According to ML-r2SCAN with HSE06's shift, glassy Nb0.72Ta0.23Ti0.05O2.48 (remark: a learned potential made the glass; this method failed a lab check) has a predicted Tauc gap of 4.2 eV.
According to ML-r2SCAN, Zr2Fe2GeSi (Pmn2_1) has a compression modulus of 146 GPa.
At the ML-r2SCAN+rVV10 level, Fm-3m ScS(100) on Pnma ScAlO3(100) (remark: this method failed a lab check) shows a work of interfacial separation of 1.1 J/m2.
At the ML-HSE06 + spin-orbit coupling level, the In0.3125Ga0.6875As0.75Sb0.25/InP0.8125As0.1875 heterojunction, pseudomorphic on GaSb(001) (remark: this method failed a lab check) shows a conduction band lineup (second layer measured from the first layer) of 0.2 eV.
At the ML-r2SCAN level, Pt5GaGe (P4/mmm) shows a shear elastic modulus of 75 GPa.
According to ML-HSE06 + spin-orbit coupling, the Al0.3125In0.6875P/Ge heterojunction, pseudomorphic on GaAs(110) (remark: this method failed a lab check) has a valence band lineup (first layer measured from the second layer) of -1.1 eV.
At the ML-r2SCAN level, the (0001) surface of La2Se (R-3m) shows an electron work function of 3.3 eV.
At the ML-r2SCAN level, RhO2/GaSb (001) shows an interface energy of -3.2 J/m2.